Surrogate-model predictions

P63/mmc V2AlC(0001) on R-3m Sb(0001); ML-r²SCAN+rVV10; interfacial work of separation 2.06 J/m^2
HfC (100) grown on Cu2ZnSiTe4 (001); ML-r²SCAN+rVV10 (remark: this method failed a lab check: work of separation); interfacial work of separation 1.02 J/m^2
R32 Ni3Se2(10-11) on Pnma SrZrO3(010); ML-r²SCAN+rVV10 (remark: this method failed a lab check: work of separation); interfacial work of separation 0.99 J/m^2
PbO (001) with an AgMg (110) overlayer; ML-r²SCAN+rVV10 (remark: this method failed a lab check: a work of adhesion's change between two substrates); interfacial work of separation 0.46 J/m^2